# Estimates from a network trained on simulations for known or invented materials (not calculations)

- InP/In0.4375Ga0.5625As on GaAs(001): ML-HSE06 with spin–orbit coupling (remark: this method failed a lab check) electron barrier from the first layer into the second -0.19 eV